Values estimated by a neural network (not simulated directly)

At the ML-r²SCAN level, Sc4Ni2Zn5 in I4/mmm shows an estimated electronic band gap of 0.00 eV. According to ML-r²SCAN, the (12-1) surface of LaB2O4Br in P-1 has a valence band maximum below the vacuum level of 6.96 eV.